Machine-learning estimates, not calculations

Compound  Symmetry  Case  Functional  Result
monoclinic HfO2  P21/c  1NN complex of a single O vacancy with the Cu_i defect  surrogate HSE06  neutral complex dissociation energy 1.71 eV
monoclinic Ga2O3  -  Mo atom occupying a Ga site paired with a Sc atom occupying a Ga site  ML-HSE06  binding energy (positive if they attract) (Mo_Ga(+3) + Sc_Ga(0) → Mo_Ga–Sc_Ga(+3)) 0 eV
4H-SiC  -  Ca_Si-O_C pair  ML-predicted HSE06  binding energy (positive if they attract) (Ca_Si(-2) + O_C(+2) → Ca_Si–O_C(0)) 3.96 eV
corundum (Al2O3)  -  Fe on Al's site next to Si on Al's site  estimated HSE06  pair binding energy for a Fermi level at the valence band's top -0.83 eV
Hf0.5Zr0.5O2 in hafnia's polar orthorhombic form, with Hf and Zr in alternate (001) planes  -  interstitial O as a nearest neighbour of one La atom in place of a host Zr atom  ML-predicted HSE06  charge-conserving binding energy for La_Zr(-1) + O_i(-2) → La_Zr–O_i(-3) 0.35 eV
silicon  -  interstitial C next to interstitial Cu  surrogate HSE06  charge-conserving binding energy for C_i(0) + Cu_i(+1) → C_i–Cu_i(+1) 0.81 eV